Machine-learning estimates, not calculations

## gallium mononitride (GaN), (Ga_N–La_Ga) defect complex
ML-predicted HSE06 hybrid DFT results
binding energy (positive if they attract) (Ga_N(0) + La_Ga(0) → Ga_N–La_Ga(0)): 0.42 eV

## HfZrO4 [Pc], Ge on Hf's site next to Y on Zr's site, an ordered alloy
ML-predicted HSE06 hybrid DFT results
binding energy (positive if they attract) (Ge_Hf(+1) + Y_Zr(0) → Ge_Hf–Y_Zr(+1)): 0.46 eV